Estimates, from a fitted model

For each compound: ML-estimated Debye temperature θ_D [kelvin]; ML-estimated highest phonon frequency ω_max [cm⁻¹]; ML-estimated bulk modulus [gigapascals]
Fd-3m Tm2CaO4 = 409 628 126
Ta2V2.09Si1.91 = 443 471 211
Eu3Pd4Ge4 = 215 222 83
CoMg3 = 400 314 59
Ba0.89P12Pd0.16Pt3.84 = 359 498 138
Ga6Fe6N = 383 488 151
TbCrGe3 = 277 280 90
Ni4InCd2Pt = 269 248 144
Ir3Cu3Al2O12 = 453 758 226
SrSbIr = 223 207 91
RhAlHf = 253 331 156
Al3Sc0.89Y0.11 = 576 334 87
Pr(Al3Ru)4 = 436 424 127
Cl2Co0.3Ga0.7C = 180 1105 13.6
Ti2Rb2P3O12 = 490 1178 73
InK0.02Cu0.98S2 = 273 333 66